# Surrogate-model predictions for materials that may not exist

CaCu4Sn2 in R-3m, (0001) surface by ML-r²SCAN -> E_vac − EF 2.41 eV
junction between β-Al0.75In0.5Ga0.75O3 and β-Ga2O3, pseudomorphic on β-Ga2O3(010) by an ML model of a dielectric-dependent hybrid with spin–orbit coupling (remark: this method failed a lab check) -> conduction band step from β-Al0.75In0.5Ga0.75O3 to β-Ga2O3 0.04 eV